Surrogate-model predictions

1. wurtzite GaN, substitutional B on the Ga sublattice next to Na substituting for Ga: ML-estimated HSE06 complex binding energy for total charge 0 0.88 eV
2. zinc-blende GaAs (space group F-43m), S_As-Li_i complex: ML-predicted HSE06 binding energy evaluated at mid-gap -0.44 eV
3. 4H-SiC, F on C's site next to Mg on Si's site: surrogate HSE06 association energy for F_C(+1) + Mg_Si(-1) → F_C–Mg_Si(0) 3.57 eV
4. beta-Ga2O3, Si in place of one Ga atom paired with a Sr_Ga substitution: surrogate HSE06 (remark: shallow levels aren't counted) transition level above valence band (+1/0) 0.68 eV